Surrogate-model predictions

m-HfO$_{2}$, defect pair of a Fe interstitial and an As substitutional on O (Fe$_{\mathrm{i}}$–As$_{\mathrm{O}}$); ML-HSE06; association energy (neutral pair from neutral constituents, energy cost of separating the pair) 2.11 eV
2H-WSe$_{2}$, defect pair of a Zr substitutional on W and an Al substitutional on W (Zr$_{\mathrm{W}}$–Al$_{\mathrm{W}}$); ML-HSE06; association energy ((Al$_{\mathrm{W}}$–Zr$_{\mathrm{W}}$)′ formed from Al$_{\mathrm{W}}$′ + Zr$_{\mathrm{W}}^{×}$, energy cost of separating the pair) 0.35 eV
calcium fluoride CaF$_{2}$ (Fm$\bar{3}$m), defect pair of a K interstitial and an Y substitutional on Ca (K$_{\mathrm{i}}$–Y$_{\mathrm{Ca}}$); ML-HSE06; association energy ((Y$_{\mathrm{Ca}}$–K$_{\mathrm{i}}$)$^{×}$ formed from Y$_{\mathrm{Ca}}$′ + K$_{\mathrm{i}}^{•}$, energy cost of separating the pair) 1.05 eV
beta-Si3N4 (P63/m), Re on Si's site next to Ta on Si's site; surrogate HSE06; association energy ((Re$_{\mathrm{Si}}$–Ta$_{\mathrm{Si}}$)′ formed from Re$_{\mathrm{Si}}$′ + Ta$_{\mathrm{Si}}^{×}$, energy cost of separating the pair) 1.35 eV
4H-SiC (P6$_{3}$mc), defect pair of a Cr interstitial and a Pd substitutional on C (Cr$_{\mathrm{i}}$–Pd$_{\mathrm{C}}$); estimated HSE06; association energy ((Pd$_{\mathrm{C}}$–Cr$_{\mathrm{i}}$)′ formed from Pd$_{\mathrm{C}}$′ + Cr$_{\mathrm{i}}^{×}$, energy cost of separating the pair) 1.87 eV
Si, defect pair of a Fe interstitial and a Cr interstitial (Fe$_{\mathrm{i}}$–Cr$_{\mathrm{i}}$); surrogate HSE06; association energy ((Cr$_{\mathrm{i}}$–Fe$_{\mathrm{i}}$)$^{•}$ formed from Cr$_{\mathrm{i}}^{•}$ + Fe$_{\mathrm{i}}^{×}$, energy cost of separating the pair) 0.45 eV
theta-Al2O3 (C2/m), Cl on O's site next to Sn on Al's site; ML-predicted HSE06; association energy (neutral pair from neutral constituents, energy cost of separating the pair) 2.71 eV
monoclinic ZrO$_{2}$ (P2$_{1}$/c), defect pair of a Li substitutional on Zr and a C substitutional on O (Li$_{\mathrm{Zr}}$–C$_{\mathrm{O}}$); ML-predicted HSE06; association energy (neutral pair from neutral constituents, energy cost of separating the pair) 7.8 eV
zircon-type HfSiO$_{4}$, defect pair of an As substitutional on Si and an Al substitutional on Si (As$_{\mathrm{Si}}$–Al$_{\mathrm{Si}}$); ML-estimated HSE06; association energy ((Al$_{\mathrm{Si}}$–As$_{\mathrm{Si}}$)$^{×}$ formed from Al$_{\mathrm{Si}}$′ + As$_{\mathrm{Si}}^{•}$, energy cost of separating the pair) 0.34 eV
diamond-cubic Ge (Fd-3m), Mg on Ge's site next to a vacancy of Ge; ML-predicted HSE06; association energy ((Mg$_{\mathrm{Ge}}$–V$_{\mathrm{Ge}}$)′ formed from Mg$_{\mathrm{Ge}}$′′ + V$_{\mathrm{Ge}}^{×}$ + h⁺, energy cost of separating the pair) 1.68 eV
aluminum nitride AlN, defect pair of a Cl substitutional on N and an Al antisite on the N site (Cl$_{\mathrm{N}}$–Al$_{\mathrm{N}}$); ML-estimated HSE06; association energy ((Al$_{\mathrm{N}}$–Cl$_{\mathrm{N}}$)$^{•}$ formed from Al$_{\mathrm{N}}$′ + Cl$_{\mathrm{N}}^{••}$, energy cost of separating the pair) 1.33 eV
α-quartz SiO$_{2}$ (P3$_{2}$21), defect pair of a K interstitial and an I substitutional on O (K$_{\mathrm{i}}$–I$_{\mathrm{O}}$); ML-predicted HSE06; association energy ((I$_{\mathrm{O}}$–K$_{\mathrm{i}}$)$^{•••}$ formed from I$_{\mathrm{O}}^{••}$ + K$_{\mathrm{i}}^{•}$, energy cost of separating the pair) -1.12 eV
zinc oxide ZnO, defect pair of a Zn interstitial and a Li substitutional on Zn (Zn$_{\mathrm{i}}$–Li$_{\mathrm{Zn}}$); ML-predicted HSE06; association energy ((Li$_{\mathrm{Zn}}$–Zn$_{\mathrm{i}}$)$^{•}$ formed from Li$_{\mathrm{Zn}}$′ + Zn$_{\mathrm{i}}^{••}$, energy cost of separating the pair) 2.31 eV
hexagonal La2O3 (P-3m1), S on O's site next to Si on La's site; ML-estimated HSE06; association energy ((S$_{\mathrm{O}}$–Si$_{\mathrm{La}}$)$^{•••••••}$ formed from S$_{\mathrm{O}}^{••••••}$ + Si$_{\mathrm{La}}^{•}$, energy cost of separating the pair) 1.19 eV
hafnium zirconium oxide HfZrO$_{4}$ (Pc), defect pair of a Si substitutional on Hf and a Re substitutional on Hf (Si$_{\mathrm{Hf}}$–Re$_{\mathrm{Hf}}$), an ordered alloy; ML-predicted HSE06; association energy ((Re$_{\mathrm{Hf}}$–Si$_{\mathrm{Hf}}$)′′′′′ formed from Re$_{\mathrm{Hf}}$′′′ + Si$_{\mathrm{Hf}}$′′, energy cost of separating the pair) -0.54 eV
molybdenite (MoS$_{2}$) (P6$_{3}$/mmc), defect pair of a C interstitial and a Sb substitutional on Mo (C$_{\mathrm{i}}$–Sb$_{\mathrm{Mo}}$); estimated HSE06; association energy ((Sb$_{\mathrm{Mo}}$–C$_{\mathrm{i}}$)′ formed from Sb$_{\mathrm{Mo}}$′ + C$_{\mathrm{i}}^{×}$, energy cost of separating the pair) 0.35 eV
gallium arsenide GaAs, defect pair of a Li interstitial and a Cu interstitial (Li$_{\mathrm{i}}$–Cu$_{\mathrm{i}}$); ML-estimated HSE06; association energy (neutral pair from neutral constituents, energy cost of separating the pair) 0.65 eV
bixbyite In2O3 (Ia-3), I on O's site next to interstitial H; ML-HSE06; association energy (neutral pair from neutral constituents, energy cost of separating the pair) -0.24 eV
h-BN (P63/mmc), Ca on B's site next to F on N's site; surrogate HSE06; association energy (Fermi energy at mid-gap, energy cost of separating the pair) 5.01 eV
gallium nitride GaN, defect pair of a F substitutional on N and an As substitutional on N (F$_{\mathrm{N}}$–As$_{\mathrm{N}}$); estimated HSE06; association energy (Fermi energy at mid-gap, energy cost of separating the pair) 0.21 eV
indium gallium zinc oxide InGaZnO$_{4}$ (P2/m), defect pair of a B substitutional on Ga and an As substitutional on O (B$_{\mathrm{Ga}}$–As$_{\mathrm{O}}$), an ordered alloy; ML-estimated HSE06; association energy (Fermi energy at mid-gap, energy cost of separating the pair) 1.34 eV
ceria (CeO2) (Fm-3m), Sc on Ce's site next to Sc on Ce's site; surrogate HSE06; association energy (Fermi energy at mid-gap, energy cost of separating the pair) 0.14 eV
zinc telluride ZnTe, defect pair of a Hf substitutional on Zn and an Al substitutional on Zn (Hf$_{\mathrm{Zn}}$–Al$_{\mathrm{Zn}}$); ML-predicted HSE06; association energy ((Al$_{\mathrm{Zn}}$–Hf$_{\mathrm{Zn}}$)$^{•}$ formed from Al$_{\mathrm{Zn}}^{•}$ + Hf$_{\mathrm{Zn}}^{×}$, energy cost of separating the pair) 0.15 eV
anatase TiO$_{2}$, defect pair of the O vacancy and a W substitutional on Ti (V$_{\mathrm{O}}$–W$_{\mathrm{Ti}}$); ML-predicted HSE06; association energy (neutral pair from neutral constituents, energy cost of separating the pair) 0.16 eV